Neural-network predictions for real and hypothetical materials (not calculations)

We ran ML-r2SCAN+rVV10 with HSE06 band edges on the BaO(100)/ε-GaSe(0001) interface and found that its valence band step from GaSe to BaO is 0.76 eV.

We ran ML-r²SCAN on InAlSn₃N₄ (Cm) and found that its formation energy from the elements is -0.22 eV/atom.

We ran ML-r2SCAN+rVV10 on Pb(001) on Ti-ended Ti3AlC2(0001) (312 MAX structure) (remark: this method failed a lab check) and found that its work of separation is 2.61 J m-2.

When the point defect Br_{S} in Ag₃BS₃ (Pnma) is calculated with ML-r2SCAN with HSE06 band edges (remark: further charges may be stable), the (0/1-) CTL above the VBM is 1.69 eV.

When Cu(001) on ZrO2(110) (polar orthorhombic hafnia structure) is calculated with ML-r2SCAN+rVV10 with HSE06 band edges, the n-type barrier height is 2.14 eV.

When Zn₂Zr₂SnO₈ (C2/m) is calculated with ML-r2SCAN+U (remark: without LO-TO splitting), the highest-frequency Γ mode without LO–TO splitting is 699 1/cm.

When the point defect Oᵢ in silver tantalate (AgTaO₃) (Cm) is calculated with ML-HSE (remark: further charges may be stable), the (1+/0) CTL above the VBM is 0.67 eV.

When the N-terminated Ta₂N(112̄1)/Pb(001) interface is calculated with ML-r2SCAN+rVV10 (remark: this method failed a lab check), the work of separation is 0.94 J m-2.

When the (023) surface plane of barium telluride (BaTe) (Cmcm) (from the bulk band edges) is calculated with ML-r2SCAN+rVV10, the ionization energy is 4.37 eV.

When AgInTeS (Cc) is calculated with ML-HSE, the high-frequency dielectric constant ε_∞ is 7.35.

When the rutile-type SiO₂(110)/Pb(001) interface is calculated with ML-r2SCAN+rVV10 with HSE06 band edges, the n-type barrier height is 2.83 eV.

When Mn₂Hf₃MoN₃ (Cmme) is calculated with ML-GGA-PBEsol, the formation energy from the elements is -1.18 eV/atom.